Machine-learning estimates, not calculations

When substitutional barium on the hafnium sublattice next to lithium in place of one hafnium atom in monoclinic HfO2 is calculated with estimated HSE06, the neutral complex dissociation energy is 2.28 eV.
When a single Ni interstitial as a nearest neighbour of the As_C substitutional defect in 3C-SiC (F-43m) is calculated with estimated HSE06, the binding energy for E_F pinned at the conduction band's bottom is 0.12 eV.